According to ML-r2SCAN, the (10-11) surface of GaGeO3 (P-31m) has an ionization energy of 6.9 eV.

At the ML-r2SCAN level, the (010) surface of Sr2Bi2O5 (P21/m) shows an ionization energy of 4.8 eV.

According to ML-r2SCAN, the (100) facet of LaP₅O₁₄ (P1) has an ionization energy of 8.5 eV.

According to ML-r2SCAN, the (010) facet of Tl₄Ta₂S₁₁ (C2) has an ionization energy of 5.4 eV.

According to ML-r2SCAN+U, the (110) surface of PdMnGe2O6 (C2/c) has an ionization energy of 6.1 eV.

According to ML-r2SCAN, the (100) facet of Sc₇Cl₁₀ (C2/m) has an ionization energy of 4.1 eV.

According to ML-r2SCAN, the (-111) surface of Tl2PtAs4Se8 (P-1) has an ionization energy of 5.3 eV.

According to ML-r2SCAN+U, the (001) facet of neodymium orthoferrite (NdFeO₃) (remark: 4f levels left out) has an ionization energy of 5.7 eV.

According to ML-r2SCAN+rVV10, the (010) facet of W₂MoTe₆ (Cm) has an ionization energy of 4.8 eV.

At the ML-r2SCAN level, the (100) surface of K3Nb2BS3O15 (P21/c) shows an ionization energy of 4.3 eV.

At the ML-r2SCAN+rVV10 level, the (010) facet of Au₂S₃ (Fdd2) shows an ionization energy of 5.7 eV.

According to ML-r2SCAN+rVV10, the (311̄) facet of Fr₂AcYTe₄ (P2/m) has an ionization energy of 4.5 eV.

According to ML-r2SCAN, the (011̄8) facet of NbSeBr (R3m) has an ionization energy of 4.9 eV.

According to ML-r2SCAN, the (13̄1) facet of Ca₂Y₂O₅ (P1̄) has an ionization energy of 4.8 eV.

At the ML-r2SCAN+rVV10 level, the (011̄2) facet of SrCu₂GeS₄ (P3₂21) shows an ionization energy of 5.0 eV.

According to ML-r2SCAN, the (112) surface of CsNaMoO4 (I-42d) has an ionization energy of 6.5 eV.

According to ML-r2SCAN, the (112) surface of CaZnS2 (P-4m2) has an ionization energy of 5.5 eV.

At the ML-r2SCAN+rVV10 level, the (001) facet of Sr₃Sn₂As₄ (C2/c) shows an ionization energy of 4.1 eV.

According to ML-r2SCAN+rVV10, the (0001) facet of Sb₂Se₂S (R3̄m) has an ionization energy of 5.4 eV.

According to ML-r2SCAN+rVV10, the (100) surface of K2HfSe3 (C2/m) has an ionization energy of 3.2 eV.

At the ML-r2SCAN+rVV10 level, the (100) surface of BaS (Fm-3m) shows an ionization energy of 4.4 eV.

At the ML-r2SCAN+rVV10 level, the (0001) facet of ScS₂ (P6₃/mmc) shows an ionization energy of 6.9 eV.

According to ML-r2SCAN+rVV10, the (001) facet of VSe₂ (C2) has an ionization energy of 5.5 eV.

At the ML-r2SCAN level, the (21-1) surface of AcZr2TaO8 (P-1) shows an ionization energy of 6.6 eV.

At the ML-r2SCAN+rVV10 level, the (100) facet of GdYV₂O₈ (I4̄m2) shows an ionization energy of 7.5 eV.

According to ML-r2SCAN+U, the (116) surface of Li2NiS2 (I4/mmm) has an ionization energy of 5.1 eV.

At the ML-r2SCAN level, the (001) surface of TiTe2O6 (Pbcn) shows an ionization energy of 6.0 eV.

According to ML-r2SCAN, the (112) surface of La2CrRuO6 (P21/c) has an ionization energy of 4.3 eV.

According to ML-r2SCAN, the (101) facet of AgScS₂ (I4̄2d) has an ionization energy of 6.0 eV.

At the ML-r2SCAN+U level, the (10-14) surface of TiSbO3 (R-3) shows an ionization energy of 5.0 eV.

According to ML-r2SCAN, the (111) facet of Ba₃In₂O₆ (Cmcm) has an ionization energy of 3.9 eV.

At the ML-r2SCAN+rVV10 level, the (0001) surface of MoSe2H2 (P63/mmc) shows an ionization energy of 5.3 eV.